Surrogate-model predictions

wurtzite BeO, 1NN complex of one F atom in an interstitial position with the Ga-on-O substitution; ML-estimated HSE06 (remark: shallow levels aren't counted); transition level above valence band (-3/-4): 7.72 eV
Hf0.5Zr0.5O2 in hafnia's polar orthorhombic form, with Hf and Zr in alternate (001) planes, tellurium substituting for oxygen next to a manganese interstitial; ML-predicted HSE06 (remark: shallow levels aren't counted); (+3/+2) level measured from the valence band maximum: 2.22 eV
wurtzite AlN, Be in place of one Al atom next to interstitial Fe; ML-predicted HSE06 (remark: shallow levels aren't counted); thermodynamic charge transition level (+2/+1) from the valence band: 0.66 eV
baddeleyite (ZrO2), complex of In on the Zr site and a Se_O substitution; estimated HSE06 (remark: shallow levels aren't counted); ε(+3/+1) above the valence band maximum: 1.16 eV
monoclinic HfO2, O monovacancy directly beside P at a site normally held by O; estimated HSE06 (remark: shallow levels aren't counted); ε(-1/-2) − E_V: 5.53 eV
zinc-blende GaAs, Ag on the Ga sublattice in the first coordination shell of N substituting for As; surrogate HSE06 (remark: shallow levels aren't counted); thermodynamic 0/-1 level above the valence band: 0.16 eV
zinc-blende InP, single P vacancy immediately neighbouring one O atom in place of a host P atom; ML-HSE06 (remark: shallow levels aren't counted); +2/0 thermodynamic level (from VBM): 0.74 eV
wurtzite GaN, interstitial fluorine next to a Li_i interstitial; ML-predicted HSE06 (remark: shallow levels aren't counted); thermodynamic charge transition level (+2/0) from the valence band: 0.28 eV